Compound, Symmetry, Method, Elastic modulus [GPa]
Sc3Fe3AlGe2, "P-62m, #189", ML-DFT (r2SCAN), 163
Sr18La6Ir5Pt4Rh15, "C222, #21", ML-DFT (r2SCAN), 70
La4CF3, "Cmmm, #65", ML-r²SCAN+rVV10, 104
NaPbGaF6, P312, ML-DFT (r2SCAN), 56
MgPd6Tl, I4mm, ML-DFT (r2SCAN), 112
SrZnNbAl2, "I4mm, #107", ML-DFT (r2SCAN), 91
HfNiGa, Pnma, ML-DFT (r2SCAN), 187
Ta5Mn3, "Im-3m, #229", ML-DFT (r2SCAN), 289
Zr2V15CdRe12Rh3, "P-3m1, #164", ML-DFT (r2SCAN), 274
Sr2Zr7O16, R-3, ML-DFT (r2SCAN), 237
VSn4, "I4/m, #87", ML-DFT-PBEsol, 75
Hf2Co2BPSe8, "Pnma, #62", ML-DFT (r2SCAN), 63